# Predictions of a model fitted to DFT for real and hypothetical materials

compound & method & remark & result \\
\hline
AlAs0.625P0.375/ZnSe heterojunction, strained to GaSb (001) & ML-HSE06 with spin–orbit coupling & this method failed a lab check & valence band offset ΔE_v (positive if lower in ZnSe) 0.33 eV \\
In0.1875Al0.8125P/Zn0.625Cd0.375S0.125Se0.875 heterojunction, strained to Al0.8125Ga0.1875P (001) & ML-HSE06 with spin–orbit coupling & this method failed a lab check & valence band offset ΔE_v (positive if lower in Zn0.625Cd0.375S0.125Se0.875) -0.12 eV \\
Si0.6875Ge0.3125/Si0.125Ge0.875 heterojunction, strained to GaAs (001) & ML-HSE06 with spin–orbit coupling & this method failed a lab check & valence band offset ΔE_v (positive if lower in Si0.125Ge0.875) -0.34 eV \\
In0.5Al0.5As/Al0.5Ga0.5As heterojunction, strained to InP (001) & ML-HSE06 with spin–orbit coupling & this method failed a lab check & valence band offset ΔE_v (positive if lower in Al0.5Ga0.5As) -0.18 eV \\
GaAs0.875P0.125/ZnSe on In0.0625Al0.9375As(001) & ML-HSE06 with spin–orbit coupling & this method failed a lab check & valence band offset ΔE_v (positive if lower in ZnSe) 0.88 eV \\
Al0.1875Ga0.8125N/Mg0.375Zn0.625O heterojunction, strained to Mg0.125Zn0.875O (10−10) & ML-HSE06 with spin–orbit coupling & this method failed a lab check & valence band offset ΔE_v (positive if lower in Mg0.375Zn0.625O) 0.25 eV \\
In0.3125Ga0.6875As0.3125Sb0.6875/AlSb on InAs0.875P0.125(001) & ML-HSE06 with spin–orbit coupling & this method failed a lab check & valence band offset ΔE_v (positive if lower in AlSb) 0.30 eV \\
Al0.8125Ga0.1875As0.8125P0.1875/GaAs0.4375P0.5625 heterojunction, strained to GaP (001) & ML-HSE06 with spin–orbit coupling & this method failed a lab check & valence band offset ΔE_v (positive if lower in GaAs0.4375P0.5625) -0.24 eV \\
In0.875Al0.125As/AlAs0.3125Sb0.6875 heterojunction, strained to AlSb (110) & ML-HSE06 with spin–orbit coupling & this method failed a lab check & valence band offset ΔE_v (positive if lower in AlAs0.3125Sb0.6875) -0.12 eV \\
In0.0625Al0.9375Sb/AlAs0.5Sb0.5 heterojunction, strained to Al0.8125Ga0.1875Sb (001) & ML-HSE06 with spin–orbit coupling & this method failed a lab check & valence band offset ΔE_v (positive if lower in AlAs0.5Sb0.5) 0.16 eV \\
GaAs0.8125Sb0.1875/In0.5625Ga0.4375P heterojunction, strained to AlP (001) & ML-HSE06 with spin–orbit coupling & this method failed a lab check & valence band offset ΔE_v (positive if lower in In0.5625Ga0.4375P) 0.80 eV \\
InAs0.75Sb0.25/In0.5625Ga0.4375As0.875Sb0.125 heterojunction, strained to GaP (001) & ML-HSE06 with spin–orbit coupling & this method failed a lab check & valence band offset ΔE_v (positive if lower in In0.5625Ga0.4375As0.875Sb0.125) 0.31 eV \\
GaSb/In0.125Al0.875Sb on InSb(110) & ML-HSE06 with spin–orbit coupling & this method failed a lab check & valence band offset ΔE_v (positive if lower in In0.125Al0.875Sb) 0.41 eV \\
In0.1875Ga0.8125P/Hg0.25Zn0.75S heterojunction, strained to ZnSe (001) & ML-HSE06 with spin–orbit coupling & this method failed a lab check & valence band offset ΔE_v (positive if lower in Hg0.25Zn0.75S) 0.72 eV \\
GaAs/In0.125Ga0.875As0.875P0.125 heterojunction, strained to AlAs0.5625P0.4375 (001) & ML-HSE06 with spin–orbit coupling & this method failed a lab check & valence band offset ΔE_v (positive if lower in In0.125Ga0.875As0.875P0.125) 0.00 eV \\
InAs0.4375P0.5625/In0.3125Al0.6875As heterojunction, strained to InP (110) & ML-HSE06 with spin–orbit coupling & this method failed a lab check & valence band offset ΔE_v (positive if lower in In0.3125Al0.6875As) 0.14 eV \\
In0.5Ga0.5As0.9375Sb0.0625/In0.25Al0.75As0.1875Sb0.8125 heterojunction, strained to InP (110) & ML-HSE06 with spin–orbit coupling & this method failed a lab check & valence band offset ΔE_v (positive if lower in In0.25Al0.75As0.1875Sb0.8125) -0.44 eV \\
Si0.34375Ge0.65625/Zn0.375Cd0.625S0.625Se0.375 heterojunction, strained to Si0.25Ge0.75 (001) & ML-HSE06 with spin–orbit coupling & this method failed a lab check & valence band offset ΔE_v (positive if lower in Zn0.375Cd0.625S0.625Se0.375) 1.39 eV \\
Si0.21875Ge0.78125/Zn0.5Mg0.5S0.875Te0.125 on Si(001) & ML-HSE06 with spin–orbit coupling & this method failed a lab check & valence band offset ΔE_v (positive if lower in Zn0.5Mg0.5S0.875Te0.125) 1.79 eV \\
GaAs0.0625Sb0.9375/GaAs heterojunction, strained to ZnSe (001) & ML-HSE06 with spin–orbit coupling & this method failed a lab check & valence band offset ΔE_v (positive if lower in GaAs) 1.09 eV \\
In0.3125Ga0.6875As0.3125Sb0.6875/In0.0625Al0.25Ga0.6875As0.1875Sb0.8125 heterojunction, strained to GaSb (001) & ML-HSE06 with spin–orbit coupling & this method failed a lab check & valence band offset ΔE_v (positive if lower in In0.0625Al0.25Ga0.6875As0.1875Sb0.8125) 0.05 eV \\
Hg0.5Cd0.5Te/Cd0.5Mg0.5Te heterojunction, strained to In0.625Ga0.375Sb (001) & ML-HSE06 with spin–orbit coupling & this method failed a lab check & valence band offset ΔE_v (positive if lower in Cd0.5Mg0.5Te) 0.62 eV \\
Si0.75Ge0.25/Si0.1875Ge0.8125 heterojunction, strained to In0.625Ga0.375P (110) & ML-HSE06 with spin–orbit coupling & this method failed a lab check & valence band offset ΔE_v (positive if lower in Si0.1875Ge0.8125) -0.34 eV \\
In0.0625Al0.3125Ga0.625Sb/In0.25Ga0.75Sb heterojunction, strained to GaSb (001) & ML-HSE06 with spin–orbit coupling & this method failed a lab check & valence band offset ΔE_v (positive if lower in In0.25Ga0.75Sb) -0.20 eV \\
In0.125Ga0.875As0.6875Sb0.3125/In0.4375Al0.5625P0.1875N0.8125 on GaAs(001) & ML-HSE06 with spin–orbit coupling & this method failed a lab check & valence band offset ΔE_v (positive if lower in In0.4375Al0.5625P0.1875N0.8125) 1.33 eV \\
GaP/GaAs0.875Sb0.125 heterojunction, strained to GaAs (001) & ML-HSE06 with spin–orbit coupling & this method failed a lab check & valence band offset ΔE_v (positive if lower in GaAs0.875Sb0.125) -0.50 eV \\
Zn0.1875Cd0.8125Se/In0.125Al0.5Ga0.375As heterojunction, strained to GaSb (001) & ML-HSE06 with spin–orbit coupling & this method failed a lab check & valence band offset ΔE_v (positive if lower in In0.125Al0.5Ga0.375As) -0.80 eV \\
Si0.4375Ge0.4375Sn0.125/Si0.96875Ge0.03125 heterojunction, strained to Si0.5Ge0.5 (001) & ML-HSE06 with spin–orbit coupling & this method failed a lab check & valence band offset ΔE_v (positive if lower in Si0.96875Ge0.03125) 0.61 eV \\
Ge/Al0.3125Ga0.6875As0.5625P0.4375 on Si(110) & ML-HSE06 with spin–orbit coupling & this method failed a lab check & valence band offset ΔE_v (positive if lower in Al0.3125Ga0.6875As0.5625P0.4375) 1.10 eV \\
Zn0.1875Cd0.8125Se/Hg0.0625Zn0.25Cd0.6875S0.0625Se0.9375 on InP(001) & ML-HSE06 with spin–orbit coupling & this method failed a lab check & valence band offset ΔE_v (positive if lower in Hg0.0625Zn0.25Cd0.6875S0.0625Se0.9375) -0.01 eV \\
Si0.90625Ge0.09375/Si0.125Ge0.875 on Ge(110) & ML-HSE06 with spin–orbit coupling & this method failed a lab check & valence band offset ΔE_v (positive if lower in Si0.125Ge0.875) -0.43 eV \\
InAs0.3125P0.6875/In0.6875Ga0.3125As on GaAs0.125Sb0.875(001) & ML-HSE06 with spin–orbit coupling & this method failed a lab check & valence band offset ΔE_v (positive if lower in In0.6875Ga0.3125As) -0.25 eV \\